# Estimates from a network trained on simulations for materials that may not exist (not calculations)

cubic cadmium sulfide (110)/cubic Ca3SnO(110) by ML-r²SCAN+rVV10 with HSE06 band edges → valence offset (film less substrate) -2.53 eV
cubic silicon(100)/rhombohedral strontium nitride iodide (0001) by ML-r²SCAN+rVV10 with HSE06 band edges → valence offset (film less substrate) 1.07 eV
P63/mmc MoS2(0001) on F-43m AlAs(100) by ML-r²SCAN+rVV10 with HSE06 band edges → valence offset (film less substrate) -0.48 eV
tetragonal zinc germanium phosphide (110)/orthorhombic indium monosulfide (010), fit 2 by ML-r²SCAN+rVV10 with HSE06 band edges → valence offset (film less substrate) 0.41 eV
cubic tin telluride (100)/half-Heusler YNiSb(100) by ML-r²SCAN+rVV10 with HSE06 band edges → valence offset (film less substrate) 0.13 eV
Pmc21 ScAlN2(110) [wurtzite (10-10)] on Pnma Bi2S3(100) by ML-r²SCAN+rVV10 with HSE06 band edges → valence offset (film less substrate) -0.05 eV
P63mc ZnO(10-10) on F-43m InSb(110) by ML-r²SCAN+rVV10 with HSE06 band edges → valence offset (film less substrate) -2.25 eV
t-HfO2(001)/ReO3-type scandium fluoride (100) by ML-r²SCAN+rVV10 with HSE06 band edges → valence offset (film less substrate) 2.42 eV